{"formula": "SrTiO3", "sg": "P4mm", "case": "(001) surface, from the bulk band edges", "xc": "ML-DFT-r2SCAN", "ionization energy [eV]": 4.65}
{"formula": "amorphous Te51Zn28Mn21 oxide", "xc": "ML-r2SCAN+rVV10", "remark": "a learned potential made the glass", "Young's modulus [GPa]": 55}
{"formula": "Cs2NaB(CN)6", "sg": "P2_1/c", "xc": "ML-DFT-HSE06", "electronic permittivity": 2.19}
{"formula": "NbAlCu3Si3Rh4", "sg": "P4/mmm", "case": "neutral vacant Nb site, μ_Nb at the Nb-rich limit", "xc": "ML-r2SCAN+rVV10", "formation energy [eV]": 1.60}